Machine-learning estimates, not calculations

cubic HgF₂(111)/cubic Lu₂Sn₂O₇(110) | ML-estimated r²SCAN+rVV10 | interface separation energy: 1.08 J/m²
hexagonal HfB₂(112̄0)/hexagonal Be(101̄0) | ML-estimated r²SCAN+rVV10 | interface separation energy: 4.21 J/m²
CoAl(110) on B-ended AlB2(0001) (aluminium diboride structure) | ML-estimated r²SCAN+rVV10 (remark: this method has passed no lab check, and failed one on pairs that react) | work of interfacial separation per unit area: 3.49 J/m²
tetragonal In(101)/hexagonal Tc(0001) | ML-estimated r²SCAN+rVV10 | interface separation energy: 2.85 J/m²
film of K(110) on ZrO₂(001) (tetragonal zirconia type) | ML-estimated r²SCAN+rVV10 (remark: this method failed a lab check: a work of adhesion's change between two substrates) | work of interfacial separation per unit area: 0.74 J/m²
orthorhombic VB(010)/cubic ZrN(100) | ML-estimated r²SCAN+rVV10 | interface separation energy: 2.81 J/m²
tetragonal TeO₂(101)/tetragonal Na₄OI₂(001) | ML-estimated r²SCAN+rVV10 | interface separation energy: 0.45 J/m²
Ti(0001) on Ta-ended TaN(10−11) (tungsten carbide structure) | ML-estimated r²SCAN+rVV10 (remark: this method has passed no lab check, and failed one on pairs that react) | work of interfacial separation per unit area: 4.6 J/m²
cubic Ca(111)/hexagonal BaAl₂O₄(101̄0) | ML-estimated r²SCAN+rVV10 (remark: this method failed a lab check: work of separation) | interface separation energy: 1.68 J/m²
R-3 La4Ti3O12(0001) on R-3c Al2O3(0001) | ML-estimated r²SCAN+rVV10 | interface separation energy: 2.24 J/m²
W(100) [Pm3̄n]/orthorhombic NdBO₃(101) | ML-estimated r²SCAN+rVV10 (remark: this method failed a lab check: work of separation) | interface separation energy: 1.68 J/m²
TaN(101̄0) [P6̄2m]/tetragonal HfO₂(001) | ML-estimated r²SCAN+rVV10 (remark: this method failed a lab check: work of separation) | interface separation energy: 2.6 J/m²
cubic BaS(100)/cubic PbSe(110) | ML-estimated r²SCAN+rVV10 | interface separation energy: 0.47 J/m²
orthorhombic YSi(001)/tetragonal PdHg(111) | ML-estimated r²SCAN+rVV10 | interface separation energy: 2.65 J/m²
I4/mmm TiAl3(101) on Pm-3m HfRu(110) | ML-estimated r²SCAN+rVV10 | interface separation energy: 3.84 J/m²
orthorhombic NiSb₂(110)/cubic Al(100) | ML-estimated r²SCAN+rVV10 | interface separation energy: 2.15 J/m²
Fm-3m Pt(110) on Pnma ZrPtGe(100) | ML-estimated r²SCAN+rVV10 | interface separation energy: 6.14 J/m²
hexagonal YSi₂(101̄0)/orthorhombic PbZrO₃(001) | ML-estimated r²SCAN+rVV10 (remark: this method failed a lab check: work of separation) | interface separation energy: 1.28 J/m²
orthorhombic TiSi(001)/rhombohedral ScCl₃(0001) | ML-estimated r²SCAN+rVV10 (remark: this method failed a lab check: work of separation) | interface separation energy: 0.44 J/m²
cubic K₂PdCl₆(111)/hexagonal Sr₃GaN₃(0001) | ML-estimated r²SCAN+rVV10 | interface separation energy: 0.94 J/m²
I4/mmm Pa(110) on P-421m BaSe3(100) | ML-estimated r²SCAN+rVV10 (remark: this method failed a lab check: work of separation) | interface separation energy: 3.82 J/m²
Fm-3m Al(111) on Im-3m Na(111) | ML-estimated r²SCAN+rVV10 | interface separation energy: 0.8 J/m²
tetragonal Hf₃Si₂(111)/rhombohedral RbLuS₂(101̄1) | ML-estimated r²SCAN+rVV10 (remark: this method failed a lab check: work of separation) | interface separation energy: 1.23 J/m²
tetragonal TiAl₃(112)/rhombohedral As(0001) | ML-estimated r²SCAN+rVV10 | interface separation energy: 1.01 J/m²
hexagonal Sr(101̄0)/cubic TmTl(100) | ML-estimated r²SCAN+rVV10 | interface separation energy: 1.74 J/m²
cubic TmMg(110)/rhombohedral LiRhO₂(0001) | ML-estimated r²SCAN+rVV10 (remark: this method failed a lab check: work of separation) | interface separation energy: 2.46 J/m²
film of Au(001) on ζ-Fe2N-type V₂C(110) | ML-estimated r²SCAN+rVV10 (remark: this method has passed no lab check, and failed one on pairs that react) | work of interfacial separation per unit area: 3.45 J/m²
tetragonal In(110)/cubic ThN(100) | ML-estimated r²SCAN+rVV10 | interface separation energy: 1.49 J/m²
film of La(001) on rock salt-type MgO(110) | ML-estimated r²SCAN+rVV10 (remark: this method failed a lab check: a work of adhesion's change between two substrates) | work of interfacial separation per unit area: 1.86 J/m²
cubic Ag(111)/hexagonal YGa₂(112̄0) | ML-estimated r²SCAN+rVV10 | interface separation energy: 2.14 J/m²
cubic In₂O₃(110)/cubic BeS(110) | ML-estimated r²SCAN+rVV10 | interface separation energy: 2.26 J/m²
F-43m BAs(111)B on Fm-3m Li2O(111) | ML-estimated r²SCAN+rVV10 | interface separation energy: 1.84 J/m²